ML-r2SCAN meta-GGA predicts that Sc3MnN3 (Cmcm, no. 63) has a plasma frequency of 2.1 eV.
ML-r2SCAN meta-GGA gives Y4N2Te2O (C2/m, no. 12) a valence-band hole effective mass of 0.5 m_0.
ML-r2SCAN+rVV10 gives Mg2Bi3IrPd2 (P4/mmm) a modulus of rigidity (G) of 21 GPa.
ML-r2SCAN+rVV10 predicts that a CuZn(110)/HfN(001) stack (remark: this method failed a lab check) has an interfacial cleavage energy of 2.5 J/m2.